Predictions of a model fitted to DFT for known or invented materials (not calculations):

When TiBr in Fm-3m is calculated with ML-DFT-r2SCAN, the ΔEf is -0.73 eV atom⁻¹.
When Mg2Zn4SbAs3 in P-43m (at 300 K) is calculated with ML-DFT-r2SCAN, the isotopically pure lattice thermal conductivity is 2.17 W/mK.
When the Ca2V2O7 (110) surface in C2/m is calculated with ML-RPBE, the E_ads(O) from RPBE is 3.22 eV.
We ran ML-DFT-r2SCAN on TmAl8ZnFe2Si2 in C2/m and found that its electrical resistivity at 300 K is 44.0 micro-ohm cm.
We ran ML-r2SCAN+rVV10 on Ag2PbHgSe3S in Cm and found that its bulk modulus B0 is 46.5 GPa.
We ran ML-r2SCAN+rVV10 on Immm V3B4(112) on Pbcm CaNb2O4(100) (remark: this method failed a lab check) and found that its work of separation per unit area is 1.67 J/m2.
When the BaCa3S4 (01-18) surface in R-3m is calculated with ML-r2SCAN+rVV10, the VBM depth below vacuum is 4.71 eV.
We ran ML-DFT-HSE06 on the AgPO3 (011) surface in P2_1/c (from the bulk band edges) and found that its VBM depth below vacuum is 7.74 eV.
We ran ML-r2SCAN+rVV10 on bilayer CaI2 (remark: this method failed a lab check) and found that its separation energy per unit area is 0.163 J/m2.
When a neutral vacancy on the yttrium sublattice in YMg2Au4Zn in R-3m (Y-rich growth conditions) is calculated with ML-DFT-PBEsol, the energy of formation is 2.75 eV.
When R3m InSe(0001)/Fm-3m ZrO2(110) is calculated with ML-r2SCAN+rVV10 with HSE06 band edges, the valence-band offset (InSe minus ZrO2) is 0.74 eV.
When a-Si-Y-O-N (cation ratio Si:Y = 57:43, N/(N+O) = 0.36) is calculated with ML-DFT-r2SCAN (remark: a learned potential made the glass), the formation energy is -2.59 eV atom⁻¹.
When the Fe3Ni/ZrO2 interface, with 4.5 O/nm² at the interface is calculated with ML-DFT-r2SCAN (remark: a learned potential made the glass), the unrelaxed work of adhesion is 2.74 J/m2.
When Rb4Sm4Ti3Sn3O20 in P21/c is calculated with ML-DFT-HSE06, the optical dielectric constant is 3.73.
When the chlorine self-interstitial in Tl3ZnCl5 in I4/mcm is calculated with ML-DD-RSH-CAM (remark: further charges may be stable), the acceptor ionization energy (0/−1) is 1.74 eV.
We ran ML-r2SCAN+rVV10 on a-As–Se–S (31 at.% As, 51 at.% Se and 18 at.% S) (remark: a learned potential made the glass) and found that its formation energy is -0.02 eV atom⁻¹.